ML estimates (not simulated directly):

Calculations on amorphous Ti49Al36Hf15 oxide with ML-r2SCAN with HSE06's shift (remark: a learned potential made the glass; this method failed a lab check) yield an estimated optical gap E_opt from Tauc extrapolation of 4.20 eV. With ML-r2SCAN+rVV10, we obtain for PtIn2(111) on Mg2Ge(111) (remark: this method failed a lab check) a work of separation of 1.12 J/m2. With ML-r²SCAN, we obtain for a (10-10) slab of BPd6Si2 (space group P-62m, hexagonal) an electron work function of 4.78 eV. Calculations on the (20-1) surface of Na3Zn2PtO6 (space group C2/m) with ML-r2SCAN+U+rVV10 yield a specific surface energy of 1.05 J/m2. With ML-r2SCAN+rVV10 with HSE06 band edges, we obtain for monoclinic Ga2O3(100) with a CaF2(111) overlayer a VBO (CaF2 − Ga2O3) of -2.24 eV. With ML-r²SCAN, we obtain for 64HfO2–18GeO2–18ZnO glass (mol%) (remark: a learned potential made the glass) a static k value of 16.2. Calculations on 23.9Ta2O5–42.6TiO2–28.4HfO2–5.2Nb2O5 glass (mol%) with ML-r²SCAN (remark: a learned potential made the glass) yield a static k value of 21.6. With ML-r2SCAN+rVV10, we obtain for HgMgO4Pb (space group P4_122, tetragonal) an average electron effective mass of 0.204 mₑ. Calculations on an Al(i) center in aluminium orthoborate (AlBO3) (space group I-4m2, tetragonal) (in the growth that favours it most) with ML-r2SCAN with HSE06 band edges (remark: further charges may be stable) yield a defect formation energy at mid-gap of 6.19 eV. With ML-r2SCAN+rVV10 with HSE06 band edges, we obtain for Mg2Si(111) with a Rh2O3(100) overlayer a VBO (Rh2O3 − Mg2Si) of -1.02 eV. With an ML model of a dielectric-dependent hybrid with spin–orbit coupling, we obtain for the β-Al0.5In0.25Ga1.25O3/β-AlGa0.75In0.25O3 heterojunction on a (001) β-Al0.75Ga1.25O3 substrate (remark: this method failed a lab check) a CBO (β-AlIn0.25Ga0.75O3 − β-Al0.5In0.25Ga1.25O3) of 0.36 eV. Calculations on a (112) slab of Ca2H6Sr (space group Pnma, orthorhombic) with ML-r²SCAN yield an ionization energy of 5.11 eV. With ML-HSE06 with spin–orbit coupling, we obtain for the Al0.4375In0.5625As/Al0.375Ga0.625As0.625P0.375 heterojunction on a (001) GaP0.875Sb0.125 substrate (remark: this method failed a lab check) a VBO (In0.5625Al0.4375As − Al0.375Ga0.625As0.625P0.375) of 0.41 eV. Calculations on a (10-1) slab of Be3Cl8I4Rb6 (space group P2_1/m, monoclinic) with ML-r²SCAN yield a specific surface energy of 0.12 J/m2. Calculations on amorphous La43Si40Y17 oxide with ML-r²SCAN (remark: a learned potential made the glass) yield a per-atom formation energy of -3.46 eV/atom. With ML-r²SCAN, we obtain for CaCuNiSn2Sr (space group P2_1, monoclinic) an estimated E_gap of 0.00 eV. Calculations on GaNbW2 (space group P4/nmm, tetragonal) with ML-r²SCAN yield an estimated E_gap of 0.00 eV. With ML-r²SCAN, we obtain for crystalline HfAlN2 on an amorphous ZrO2 substrate (remark: a learned potential made the glass) an unrelaxed interfacial separation energy per unit area of 3.55 J/m2. Calculations on the (110) surface of ScTeNb4 (space group C2/m) with ML-r2SCAN+rVV10 yield a specific surface energy of 1.60 J/m2. With ML-r2SCAN+rVV10, we obtain for Ag2MnSe4Sn (space group Pmn2_1, orthorhombic) an average electron effective mass of 0.134 mₑ. Calculations on a (100) slab of zinc thioindate (ZnIn2S4) (space group Fd-3m, cubic) with ML-RPBE yield a ΔE_H (RPBE) of 0.15 eV. Calculations on Hf0.57La0.43O1.604N0.121 glass with ML-r2SCAN with HSE06's shift (remark: a learned potential made the glass; this method failed a lab check) yield an estimated optical gap E_opt from Tauc extrapolation of 4.36 eV. Calculations on As on N's site in ScAlN2 (space group Pmc21) with ML-HSE (remark: further charges may be stable) yield a (0/-) level relative to the valence band maximum of 3.77 eV. Calculations on Mo and Ni on each other's sites in Mo6NiTe8 (space group P1, triclinic) (charge: 0) with ML-r²SCAN yield a site-exchange energy for two neighboring atoms of 2.20 eV.